| formula | functional | interfacial energy γ [J/m2] |
|---|---|---|
| H-terminated diamond(111)/ScB$_2$ interface | ML-r2SCAN | 1.29 |
| InGaAs$_2$(001)/ZrIr$_2$ interface | ML-r2SCAN | 0.76 |
| TiZn3 on CdS(10-10) | ML-r2SCAN | 0.09 |
| Si(110)/ScNi$_5$ interface | ML-r2SCAN | -1.08 |